Neural-network predictions for materials that may not exist:

## WIr/InGaP$_{2}$(001) interface
ML-r²SCAN results
interfacial energy per unit area (γ$_{int}$): 0.87 J m⁻²

## PtAl2 on H-terminated diamond(001)
ML-r²SCAN results
interfacial energy per unit area (γ$_{int}$): 1.75 J m⁻²

## HfW$_{2}$/β-Ga$_{2}$O$_{3}$(010) interface
ML-r²SCAN results
interfacial energy per unit area (γ$_{int}$): -0.64 J m⁻²

## Nb$_{3}$In/Ge(001) interface
ML-r²SCAN results
interfacial energy per unit area (γ$_{int}$): 0.45 J m⁻²

## K/CdSe(10-10) interface
ML-r²SCAN results
interfacial energy per unit area (γ$_{int}$): -2.08 J m⁻²

## RuAl on InGaP2(001)
ML-r²SCAN results
interfacial energy per unit area (γ$_{int}$): 0.65 J m⁻²

## ErAu/Si(111) interface
ML-r²SCAN results
interfacial energy per unit area (γ$_{int}$): 0.35 J m⁻²

## Sc$_{5}$Sn$_{3}$/Si(110) interface
ML-r²SCAN results
interfacial energy per unit area (γ$_{int}$): 0.15 J m⁻²